Estimates, from a fitted model

For each compound: ML-estimated bandgap [eV]; ML-estimated highest optical phonon frequency [cm-1]; ML-estimated high-frequency permittivity; ML-estimated compression modulus [GPa]
cadmium magnesium selenide Cd0.26Mg0.74Se: 3.3 299 4.59 52
strontium dysprosium tantalum oxide Sr2DyTaO6: 4.5 806 4.03 146
CsPbBr1.4Cl1.6: 2.6 152 3.91 18.2
Al4.9Ga2.1Sb3As4: 1.5 366 10.0 67
BiSI0.3Br0.7: 1.7 288 8.8 25.8
Zn6O5F2: 3.7 637 3.30 124
magnesium gallium aluminum oxide Mg0.92Ga1.95Al0.05O4: 5.5 737 3.31 186
RbICl2O (space group #63): 2.5 704 3.34 11.8
EuCrS2O8: 2.8 1170 3.15 55
magnesium cadmium oxide Mg0.28Cd0.72O: 2.9 442 4.54 146
Y2MnGe2S6O (space group #113): 2.5 529 5.9 71
Ge0.969Ga0.026Mo0.0025W0.0025O2: 4.7 941 3.22 95
SmAsSe3: 1.1 242 11.0 51
strontium lutetium selenide SrLu2Se4: 2.3 202 6.2 60
strontium beryllium phosphide SrBe2P2: 1.6 561 8.2 76
Ta2AgPS10: 1.8 608 6.4 24.9
scandium silver zirconium sulfide ScAgZrS4: 1.6 373 7.3 76
Ge0.45TePb0.55: 0.49 161 19.5 31.5
Ge3.95Sn0.05TeS3 (space group #160): 1.0 278 19.4 38.1
LiEr3SiS7: 2.9 544 6.0 73
rubidium scandium molybdenum oxide Rb2Sc2Mo5O14: 1.4 800 5.3 137
Na3Nb2AsSe11: 1.5 331 6.6 23.1
Li1.05Ag0.95HgSnS4: 1.7 408 5.9 43.6
Lu2Se0.15Te2.85 (space group #166): 1.1 171 9.2 40.5